Estimates only: a machine-learned model predicted what each named method would give, and no value below is a calculation or measurement. Some random noise has been added.

When the Ti$_3$Cu$_4$/Ge(001) interface with substitutional Si (remark: an idealized interface) is treated with ML-predicted r²SCAN, the segregation energy is -0.1 eV.
The ML-predicted HSE06 result for the complex binding energy for neutral pair from neutral constituents (positive = bound) of the Zn interstitial next to substitutional Ca on the Sr site (Znᵢ–Ca(Sr)) in tetragonal strontium titanate is about 1.0 eV.
Q: What is the ML-predicted r²SCAN energy of segregation (dopant at the optimal interface site minus dopant in the semiconductor) for interstitial Al sitting between the Ba$_{0.8}$La$_{0.2}$O$_{1.1}$ film and the Si(001) surface (remark: an idealized interface; a learned potential made the glass)? A: about -3.6 eV.
For reference, the ML-predicted HSE06 binding energy (positive if they attract) (between neutral defects) for a vacancy–Co defect pair (V_In–Co_In) in CuAu-I ordered In₀.₅Ga₀.₅As (ordered mixed crystal) is -0.2 eV.
With the ML-predicted HSE06 functional, the binding energy (positive if they attract) (between neutral defects) for the (C$_{Al}$–Mn$_{i}$) defect complex in alpha-aluminum(III) oxide works out to 3.64 eV.
In the case of the Co(0001)/WO$_3$(001) interface with H at a dose of 4.6e14 cm^-2 (remark: not checked against measurements), the relaxed separation work from ML-predicted r²SCAN is 0.9 J/m^2.
The predicted neutral-interstitial binding energy for the vacancy-centred N2V cluster in α-germanium after capturing an interstitial O atom, using ML-predicted HSE06, is 2.3 eV.
The ML-predicted r²SCAN prediction for the dopant segregation energy of Ga at a site normally held by Si at the interface of Si(111) with an overlayer of MgGa$_2$ (remark: an idealized interface) is -0.6 eV.
Turning to the Sn(100)/TiSi(001) boundary decorated with 1.4e15 atoms/cm² of B (remark: this method has passed no lab check, and failed one on pairs that react), the ML-predicted r2SCAN+rVV10 relaxed separation work amounts to 1.2 J/m^2.
Entry for tetragonal zirconia-structured HfO$_2$(101) coated with Pt(111), with Zr at a dose of 1.3e15 cm^-2 at the boundary (remark: not checked against measurements): ML-predicted r²SCAN interfacial work of separation = 0.4 J/m^2.
Going by ML-predicted r2SCAN+rVV10, the interfacial work of separation (both surfaces relaxed, impurity retained by the one that binds it more strongly) for the Ir(111)-on-Al-terminated Ti$_3$AlC$_2$(0001) interface carrying H impurities at 3.5e14 cm⁻² (remark: this method has passed no lab check, and failed one on pairs that react) should be 4.3 J/m^2.
The table lists the ML-predicted HSE06 binding energy (positive if they attract) (between neutral defects) for the Sr_{Mg}-Sb_{Mg} associate in B1 magnesia as 0.9 eV.
For a P–S defect pair (P_Si–Sᵢ) in beta-trisilicon tetranitride, we find the ML-predicted HSE06 E_bind (neutral pair from neutral constituents, positive if bound) to be 3.3 eV.
Note that the ML-predicted r²SCAN relaxed separation work for Mo(110)/ScPO$_4$(100) with O at 7.9 atoms per nm² between film and substrate (remark: not checked against measurements) is about 0.6 J/m^2.
Our ML-predicted HSE06 estimate of the E_b (neutral pair from neutral constituents, isolated defects minus complex) for a substitutional Br dopant adjacent to an Al interstitial defect in germanium is 3.15 eV.
For the Al-Te pair (Al_Si–Te_Si) in Si (silicon), the binding energy (positive if they attract) (between neutral defects) expected from ML-predicted HSE06 is 1.79 eV.
